# Properties predicted by machine learning for real and hypothetical materials (not first-principles results)

ML-r2SCAN gives BeZnGe$_2$As$_4$ (I$\bar{4}$) a m$_e$* in the ab plane of 0.242 mₑ. ML-r2SCAN gives Mg3ZnIn5SbAu (C2/m) an interband contribution to ε$_2$ at 0.75 eV of 88. ML-r²SCAN+U predicts that Ba2HfWO6 (I4/mmm) has a F$_{vib}$(100 K) of 51.1 meV per atom. ML-r2SCAN predicts that Th2Mg3Co6Se17 (C2/c) has an average acoustic velocity of 2.65 km s⁻¹.